In place of calculations or measurements, all entries below give a machine-learned model's estimate of what the named method would yield. Some random noise has been added.

For Al substituting for Si where YPb₂ meets silicon(001) (remark: an idealized interface), surrogate r²SCAN gives the interface segregation energy (referenced to the dopant inside the semiconductor, negative if the best interface site attracts it) as about -0.7 eV.
The value we adopt for the surrogate HSE association energy for neutral pair from neutral constituents (energy cost of separating the pair) of the (Si_Al + V_La) complex in rhombohedral AlLaO3 (R-3c) is 3.9 eV.
Our surrogate HSE estimate of the association energy (neutral pair from neutral constituents, positive means attraction) for As at the Si position adjacent to Na at the Ge position in zinc-blende Si0.5Ge0.5 (alloy with ordered site occupancy) is 1.8 eV.
If surrogate r²SCAN is used for the Nb interstitial at the junction of Ta₃Au and silicon(110) (remark: an idealized interface), the resulting segregation energy (negative when the best interface site is more stable than a site inside the semiconductor) is -2.7 eV.
Surrogate r²SCAN puts the best-site segregation energy for the trichromium silicide/SiGe(001) interface with a single vanadium interstitial (remark: an idealized interface) at about -3.4 eV.
The work of adhesion (energy per area to part the interface into relaxed surfaces, leaving the impurity where the energy is lower) obtained with surrogate r²SCAN for an overlayer of palladium(001) on tin dioxide (110) (rutile type) with Cl at 0.45 monolayer coverage at the buried interface (remark: not checked against measurements) is about 0.1 J m-2.
Within the surrogate r²SCAN approximation, the relaxed interfacial work of separation for an interface holding C at a dose of 3.2e14 cm^-2 between aluminum(001) and titanium disilicide (001) (C49 structure) (remark: not checked against measurements) takes the value 1.9 J m-2.
For the Ge-on-Si substitution at the buried interface of ScRu-covered silicon(111) (remark: an idealized interface), the segregation energy per atom (most stable interface position minus a position inside the semiconductor) at the surrogate r²SCAN level of theory is 0.25 eV.
The value we adopt for the surrogate HSE E$_b$ (neutral pair from neutral constituents, positive = bound) of H on O's site next to Hf on Ga's site in InGaZnO4 (P2/m, an ordered alloy) is 0.84 eV.
The binding energy (positive if they attract) (between neutral defects) obtained with surrogate HSE for the (C_{Ge} + Y_{Si}) complex in zinc-blende Si0.5Ge0.5 (#216, ordered alloy phase) is 1.4 eV.
The entry for gold(111) in contact with Re-terminated rhenium diboride (0001) (rhenium diboride type) across an interface containing B impurities at 2.0e14 cm⁻² (remark: this method has passed no lab check, and failed one on pairs that react) records the surrogate r2SCAN+rVV10 relaxed separation work (lower of the values for leaving the impurity on the film or on the substrate) as about 3.4 J m-2.
The pairing energy (neutral pair from neutral constituents, > 0 is attractive) obtained with surrogate HSE for the H_Ge–Au_i pair in diamond-cubic Ge (Fd-3m) is about 2.7 eV.
In the surrogate HSE description of a complex of a substitutional vanadium impurity and a substitutional O impurity in Ge, the binding energy (positive if they attract) (between neutral defects) is about 2.1 eV.
